Calculated results with some random noise added

HfO2 (space group Pca21), F on O's site next to a vacancy of O
functional: approximate DFT-HSE06
binding energy E$_b$ for F$_{O}^{-1}$ + V$_{O}^{-2}$ ⇌ (F$_{O}$-V$_{O}$)$^{-3}$ (energy cost of separating the pair): 1.3 eV